Formula; Symmetry; Method; Result
Rb2ZnSn; Cmcm; ML-r2SCAN shifted to the HSE06 gap; predicted absorption threshold measured from the band-gap energy 0.39 eV
Sr2Cu4InGe3; P-4m2; ML-DFT-r2SCAN; bulk modulus B 76 GPa
Fe2TaRu5B2; P4/mbm; ML-DFT-r2SCAN; λ at the reflectance dip 571 nm
BaYPd2P2; P-3m1; ML-DFT-r2SCAN; Poisson's ratio ν 0.31